Machine-learning estimates for known or invented materials

compound & theory & γ$_{int}$ [J/m2] \\
\hline
SrGe on top of InAlAs$_2$(001) & ML-r²SCAN & -0.41 \\
TaCo2 on AlAs(001) & ML-r²SCAN & 1.40 \\